Output of a DFT surrogate (not calculations).

With ML-r²SCAN, we obtain for Sr<sub>2</sub>RhAl<sub>4</sub>Ge<sub>2</sub> (I4/mmm, No. 139) an intraband plasma frequency of 2.92 eV.